Rough figures, taken from calculations and perturbed at random

approximate hybrid DFT (HSE06) predicts that C on O's site next to Mg on Hf's site in monoclinic HfO2 (P21/c) (remark: the host may rearrange around C_O–Mg_Hf(+4); C_O–Mg_Hf(+4) may not be converged) has a transition level (+2/+4) above Ev of 2.43 eV.